1. RaSbAsO6 (P312, No. 149): ML-r2SCAN with spin–orbit coupling spin-splitting energy ΔE (CB) 0.0 meV
2. Cs4La3YO8 (R-3m): ML-r2SCAN with spin–orbit coupling spin-splitting energy ΔE (CB) 0.0 meV
3. KLiAcCl5 (C2/c, No. 15): ML-r2SCAN with spin–orbit coupling spin-splitting energy ΔE (CB) 0.0 meV
4. Y2H18C23O18 (P1, No. 1): ML-r2SCAN with spin–orbit coupling spin-splitting energy ΔE (CB) 0.0 meV